Estimates, from a fitted model

For each compound: ML-estimated volume per atom [Å³ per atom]; ML-estimated shear modulus [GPa]
Cs3F9Sb2 21 8.2
Ca2Li2O10W3 11.6 63
Cl4H2K2OZn 21 8.3
Ca7In2Mn3O22Te3 12.4 63
Cl13Cs2Hf2Yb 30 8.0
GaNaSe3Sr (Pnma) 27 17.8
Be13Pr 10.0 117
Ce3I3NbO6 21 28.6
Tl3AsO4 (thallium(I) arsenate) 20 8.3
C2F6O6Se2Sr 14.8 9.5
Al2C4Cl7IrO4 23 6.4
AsH4O4VZn 10.7 21.6
O7SbY3 13.1 89
B3Gd2Pd7 14.2 54
ScRu3B 13.3 116
Tl3CuBr5 31 6.3
CsO6S2Y 17.2 16.6
Cl7La8N7 (P-1) 21 32.8
BNi20BrCl14 16.3 24.1
O5Se2Sm2Ti2 16.0 53
AlK3Mo4O16Rb2 (I-42d) 17.5 15.7
Na1.74K1.26Ca3InAs4 27 20.2
Gd2MnO6Se (P21/c) 13.4 45.8
Li3Sb4 24 14.3